Values estimated by a neural network for known or invented materials (not calculations):

ML-r2SCAN predicts that rhombohedral La-Mg-Zr-Nb compound La3Mg6Zr3Nb2 (R3m, rhombohedral) has an interband ε2 at 0.75 eV of 68.
ML-r2SCAN+rVV10 gives trigonal LiGaSnP2S9 (P3m1, trigonal) a binding energy per atom relative to free atoms (SOC included) of 3.6 eV atom⁻¹.
ML-r2SCAN predicts that rhombohedral Ti-Cu-V-Mo compound Ti3Cu7V2Mo18 (R3m, rhombohedral) has a net magnetization of 0.00 Bohr magnetons per atom.
ML-r2SCAN gives tetragonal ordered ZnSe0.5S0.5 (P-4m2, tetragonal) an effective LO phonon energy ħω_LO of 37 meV.
ML-r2SCAN predicts that hexagonal Mg2CSb (P63/mmc, hexagonal) has a C12 of 64 GPa.
ML-r2SCAN+rVV10 predicts that monoclinic C12H10I2 (C2/c, monoclinic) has an electron density-of-states effective mass of 3 m_0.
ML-r2SCAN gives the (10-10) surface of Ca5Ta4O15 (P-3c1) an energy of occupied surface states above the valence band maximum of 0.21 eV.
ML-r2SCAN predicts that trigonal cadmium selenide Cd5Se8 (P-3m1, trigonal) has a ρ0λ product of 55 ×10⁻¹⁶ Ω m².